compound  symmetry  theory  ε″ (interband, 0.75 eV)
Mg3Pd4Ga  I4/mmm  ML-r²SCAN  17.8
Sr3Hf2Zn4  C2/m  ML-r²SCAN  38.6